1. triclinic Bi<sub>2</sub>Te<sub>2</sub>S (P-1): ML-r2SCAN and r2SCAN+rVV10 static k value 55
2. film of crystalline HfTiC<sub>2</sub> on amorphous ZrO<sub>2</sub>: ML-DFT (r2SCAN) (remark: a learned potential made the glass; this method failed a lab check) effective work function 4.6 eV
3. Zn<sub>0.3125</sub>Cd<sub>0.6875</sub>Se/In<sub>0.1875</sub>Ga<sub>0.8125</sub>As heterostructure on InP(110): ML-HSE06+SOC (remark: this method failed a lab check) barrier height for holes going from Zn<sub>0.3125</sub>Cd<sub>0.6875</sub>Se to In<sub>0.1875</sub>Ga<sub>0.8125</sub>As -0.9 eV
4. monoclinic Bi<sub>2</sub>Te<sub>2</sub>O<sub>5</sub>(TeO<sub>3</sub>)<sub>2</sub>, chlorine substituting for oxygen (Cl<sub>O</sub>), in the growth that favours it most: ML-r2SCAN with HSE06 band edges (remark: further charges may be stable) formation energy ΔE<sub>f</sub> with the Fermi level at the center of the bandgap 1.2 eV
5. cubic TiSiTc<sub>2</sub> (Fm-3m): ML-DFT (r2SCAN) electron-phonon resistivity at 300 K 21 uOhm cm
6. orthorhombic Rb<sub>3</sub>TaTe<sub>4</sub> (Cmc2<sub>1</sub>): ML-r2SCAN+rVV10 G 5 GPa
7. cubic Rb2PtCl6 (111) contacted by 3C-Ag (100): ML-r2SCAN+rVV10 with HSE06 band edges (remark: this method failed a lab check) n-type Schottky barrier height 0.6 eV
8. triclinic Y<sub>2</sub>Lu<sub>2</sub>Sn<sub>3</sub>O<sub>12</sub> (P-1), aluminum substituting for tin (Al<sub>Sn</sub>): ML-hybrid DFT (HSE06) (remark: further charges may be stable) charge-state transition level (0/1−) referenced to the VBM 0.9 eV
9. β-Al<sub>1.5</sub>In<sub>0.5</sub>O<sub>3</sub>/β-Al<sub>0.75</sub>Ga<sub>1.25</sub>O<sub>3</sub> heterostructure on β-Al<sub>1.5</sub>Ga<sub>0.5</sub>O<sub>3</sub>(−201): an ML model of a dielectric-dependent hybrid+SOC (remark: this method failed a lab check) barrier height for holes going from β-Al<sub>1.5</sub>In<sub>0.5</sub>O<sub>3</sub> to β-Al<sub>0.75</sub>Ga<sub>1.25</sub>O<sub>3</sub> 0.2 eV
10. amorphous Au72La28 oxynitride with 49% N: ML-r2SCAN with HSE06's shift (remark: a learned potential made the glass; this method failed a lab check) estimated band gap energy by the Tauc method 2.5 eV
11. monolayer MoS<sub>2</sub>/1T-TaS<sub>2</sub> interface: ML-r2SCAN+rVV10 with HSE06 band edges (remark: this method failed a lab check) n-type Schottky barrier height 1.1 eV
12. DyCaCo4 (F-43m), (311) surface: ML-DFT (r2SCAN) surface formation energy 1.3 J m-2
13. monolayer TiS<sub>3</sub>/Mo (111) interface: ML-r2SCAN+rVV10 with HSE06 band edges (remark: this method failed a lab check) n-type Schottky barrier height 0.0 eV
14. monoclinic RuAl<sub>15</sub>Ga<sub>8</sub>As<sub>8</sub> (C2): ML-hybrid DFT (HSE06) estimated E<sub>gap</sub> 0.0 eV
15. monoclinic Ba<sub>7</sub>LaV<sub>8</sub>C<sub>8</sub> (C2/c), (1 1 -1) slab: ML-DFT (r2SCAN) E<sub>vac</sub> − E<sub>F</sub> 2.4 eV
16. triclinic MoP<sub>4</sub>O<sub>12</sub> (P-1), at 300 K: ML-r2SCAN+U lattice thermal conductivity without isotope scattering 2.3 W/(m K)
17. tetragonal U(Ge<sub>2</sub>S<sub>6</sub>)<sub>2</sub> (I4<sub>1</sub>/a), (0 0 1) slab, from the bulk band edges: ML-r2SCAN+rVV10 valence band maximum below the vacuum level 6.1 eV
18. hexagonal Nb<sub>2</sub>IrGa<sub>3</sub> (P6<sub>3</sub>/mmc): ML-DFT (r2SCAN) free-carrier plasma frequency 3.0 eV
19. In0.3125Ga0.6875As0.75P0.25/In0.1875Al0.4375Ga0.375As0.8125P0.1875 on GaP(001): ML-HSE06+SOC (remark: this method failed a lab check) barrier height for holes going from In<sub>0.3125</sub>Ga<sub>0.6875</sub>As<sub>0.75</sub>P<sub>0.25</sub> to In<sub>0.1875</sub>Al<sub>0.4375</sub>Ga<sub>0.375</sub>As<sub>0.8125</sub>P<sub>0.1875</sub> 0.3 eV
20. non-crystalline Fe<sub>0.5</sub>Zr<sub>0.36</sub>N<sub>0.08</sub>Ta<sub>0.06</sub>: ML-DFT (r2SCAN) (remark: a learned potential made the glass) energy of formation -0.1 eV atom⁻¹
21. La (001) on YPO<sub>4</sub> (100): ML-r2SCAN+rVV10 (remark: this method failed a lab check) interfacial cleavage energy 1.0 J m-2
22. monolayer MoSSe (Se side down)/TiTe<sub>2</sub> interface: ML-r2SCAN+rVV10 unrelaxed work of adhesion 0.3 J m-2
23. orthorhombic MgInZn<sub>2</sub> (Cmcm), (1 7 0) slab: ML-DFT (r2SCAN) E<sub>vac</sub> − E<sub>F</sub> 4.0 eV
24. triclinic YNb<sub>2</sub>O<sub>6</sub> (P-1): ML-DFT (r2SCAN) effective mass of holes 5 m₀